{"formula": "Ge/Zn0.5625Mg0.4375S0.125Se0.875 on InP(001)", "xc": "ML-HSE06 + SOC", "remark": "this method failed a lab check", "VBO (first layer − the second layer) [eV]": 1.89}
{"formula": "GaAs₀.₈₇₅Sb₀.₁₂₅/In₀.₆₂₅Al₀.₃₇₅P (substrate: GaAs(001))", "xc": "ML-HSE06 + SOC", "remark": "this method failed a lab check", "VBO (first layer − the second layer) [eV]": 0.83}
{"formula": "Si0.75Ge0.25/Si0.0625Ge0.9375 on Si0.25Ge0.75(110)", "xc": "ML-HSE06 + SOC", "remark": "this method failed a lab check", "VBO (first layer − the second layer) [eV]": -0.50}
{"formula": "GaP/GaAs₀.₃₁₂₅P₀.₆₈₇₅ (substrate: AlP(001))", "xc": "ML-HSE06 + SOC", "remark": "this method failed a lab check", "VBO (first layer − the second layer) [eV]": -0.22}
{"formula": "Hg₀.₃₁₂₅Mg₀.₆₈₇₅S/GaAs (substrate: GaAs(001))", "xc": "ML-HSE06 + SOC", "remark": "this method failed a lab check", "VBO (first layer − the second layer) [eV]": -1.61}
{"formula": "Al0.3125Ga0.6875As0.9375Sb0.0625/In0.6875Al0.125Ga0.1875As on InP(001)", "xc": "ML-HSE06 + SOC", "remark": "this method failed a lab check", "VBO (first layer − the second layer) [eV]": 0.08}
{"formula": "InP0.375Sb0.625/In0.75Al0.25Sb on In0.875Al0.125Sb(001)", "xc": "ML-HSE06 + SOC", "remark": "this method failed a lab check", "VBO (first layer − the second layer) [eV]": 0.00}
{"formula": "In0.25Al0.75As/In0.625Ga0.375As0.5625P0.4375 on GaAs(110)", "xc": "ML-HSE06 + SOC", "remark": "this method failed a lab check", "VBO (first layer − the second layer) [eV]": -0.29}